ZnSn$_{2}$Bi (R3m, #160) | ML-r²SCAN+rVV10 | ħω_p 7.6 eV
FeRh (Pmma, #51) | ML-r²SCAN, from the Fermi surface | mean plasma frequency 4.2 eV
NbNiSi$_{2}$ (P4/nmm, #129) | ML-r2SCAN | ħω_p 2.9 eV
Ir$_{2}$Al (Pnma, #62) | ML-r2SCAN | ħω_p 3.4 eV
LaMgPtAl (Amm2) | ML-r2SCAN | ħω_p 3.3 eV
Hf$_{2}$Ag$_{13}$Te$_{4}$ (P-6m2, #187) | ML-r²SCAN+rVV10 | ħω_p 3.0 eV
La$_{3}$Sn$_{3}$AsRh$_{8}$ (C2/m, #12) | ML-r2SCAN | ħω_p 2.7 eV
TlV2Cl8 (C2/m) | ML-r²SCAN+U | ħω_p 0.8 eV
La$_{4}$ZrPS$_{2}$ (P2/m, #10) | ML-r²SCAN+rVV10 | ħω_p 2.5 eV
Ti$_{3}$Ag (P4/nmm, #129) | ML-r2SCAN | ħω_p 3.4 eV
Co2TbLa2Si2C2 (P2/c, #13) | ML-r2SCAN | ħω_p 2.1 eV
LaCoPN (P4/nmm, #129) | ML-r2SCAN | ħω_p 3.4 eV
CaCuAl3 (Im-3m) | ML-r²SCAN, from the Fermi surface | mean plasma frequency 5.1 eV
Au$_{5}$Zn$_{5}$Co (P-1, #2) | ML-r2SCAN | ħω_p 5.0 eV
La$_{3}$Hf$_{8}$Zn$_{3}$Sb$_{3}$S$_{13}$ (R-3m, #166) | ML-r²SCAN+rVV10 | ħω_p 2.7 eV
La3PtIn3Sn2 (P-62m) | ML-r2SCAN | ħω_p 2.8 eV
Sr$_{4}$CaSi$_{2}$ (Pbam, #55) | ML-r2SCAN | ħω_p 1.0 eV
Tm$_{3}$Mg$_{2}$Al$_{2}$ (Cmmm, #65) | ML-r2SCAN | ħω_p 3.3 eV
HfZrAs (Pnma, #62) | ML-r2SCAN | ħω_p 2.9 eV
La3Ga4SnP3 (I-43m) | ML-r2SCAN | ħω_p 2.1 eV
ScCu2Ge2 (I4/mmm) | ML-r2SCAN | ħω_p 4.5 eV
Y4RuGa (C2/c) | ML-r2SCAN | ħω_p 2.0 eV
Y$_{6}$Zn$_{7}$Cu$_{8}$Ge (Ama2, #40) | ML-r2SCAN | ħω_p 3.1 eV
AlZn$_{7}$In$_{2}$Pd$_{7}$ (P1, #1) | ML-r2SCAN | ħω_p 5.5 eV
CuAl2SiTe6 (P3) | ML-r²SCAN+rVV10, from the Fermi surface | mean plasma frequency 1.8 eV
LaFe$_{2}$Al$_{10}$ (Cmcm, #63) | ML-r2SCAN | ħω_p 2.0 eV
SrLaCu2Ni (P4/mmm) | ML-r2SCAN | ħω_p 4.0 eV
Mg$_{3}$Sc$_{2}$Ga$_{4}$Si$_{3}$Ni (P-62m, #189) | ML-r2SCAN | ħω_p 3.8 eV
TiSnO2 (P21/m) | ML-r²SCAN+U | ħω_p 5.2 eV
ZrFe$_{4}$Cu (F-43m, #216) | ML-r2SCAN | ħω_p 3.4 eV
ScNi$_{4}$Cd (F-43m, #216) | ML-r2SCAN | ħω_p 3.8 eV
V$_{12}$Si$_{3}$P (Pmmm, #47) | ML-r2SCAN | ħω_p 3.0 eV